Read every value below as a machine-learned estimate of what the stated method would give, not as a calculation or measurement. Some random noise has been added.

Within ML-predicted HSE06, the binding energy (positive if they attract) (between neutral defects) for the C–Ru complex (C_Ge–Ru_Ge) in diamond-cubic Ge (Fd-3m) comes to about 0.5 eV.
The predicted total binding energy (fully separated minus clustered, neutral charge states throughout) for a vacancy whose nearest neighbours include three S and one Ga in diamond-cubic germanium, using ML-predicted HSE06, is about 6.94 eV.
The entry for a layer of Mg (0001) on a substrate of TiB (101) with 12.1 atoms of phosphorus per square nanometre sandwiched between them (remark: this method has passed no lab check, and failed one on pairs that react) records the ML-predicted r²SCAN+rVV10 relaxed work of separation as 1.5 J/m^2.
The ML-predicted r²SCAN+rVV10 value of the impurity-modified work of separation for a film of Cu (001) on baddeleyite-type ZrO2 (-111) with hydrogen at a coverage of 1/3 ML at the interface (remark: this method failed a lab check: a work of adhesion's change between two substrates) is 0.99 J/m^2.
Here the binding energy (positive if they attract) (between neutral defects) for Sc on Mg's site next to interstitial Ti in MgO (Fm-3m) is given by ML-predicted HSE06 as 1.30 eV.
Q: What is the ML-predicted r²SCAN interface segregation energy (lowest-energy interface site minus semiconductor bulk site) for the Ca5Au3/Ge (111) interface with an interstitial manganese atom (remark: an idealized interface)? A: -0.9 eV.
The energy of segregation (dopant at the optimal interface site minus dopant in the semiconductor) for the PtSn2/Si (100) interface with one tantalum atom in an interstitial position (remark: an idealized interface), according to ML-predicted r²SCAN, is -1.3 eV.
